Machine-learning estimates, not calculations

surrogate HSE06 predicts that the first-neighbour pair formed by Te at a site normally held by O and one Nb atom in place of a host Hf atom in monoclinic HfO2 has a binding energy (positive if they attract) (Nb_Hf(-1) + Te_O(-1) → Nb_Hf–Te_O(-2)) of 0.88 eV.
ML-DFT-HSE06 gives interstitial Si next to interstitial vanadium (V, which isn't a vacancy) in diamond cubic Si [Fd-3m] a binding energy of the complex for (Siᵢ–vanadiumᵢ)′ formed from Siᵢ′ + vanadiumᵢ× (> 0 is attractive) of 2.45 eV.
ML-estimated HSE06 gives Lu on C's site next to Sn on C's site in 3C-SiC a Fermi-level-dependent binding energy at mid-gap of 1.02 eV.
ML-HSE06 predicts that the 1NN complex of the Ca-on-Al substitution with the Na-on-Al substitution in corundum (Al2O3) has a defect-pair binding energy for Ca_Al(+1) + Na_Al(+1) → Ca_Al–Na_Al(+2) of 0.99 eV.
surrogate HSE06 predicts that the first-neighbour pair formed by one F atom in an interstitial position and substitutional Mg on the Ga site in β-Ga2O3 has a neutral complex dissociation energy of 0.95 eV.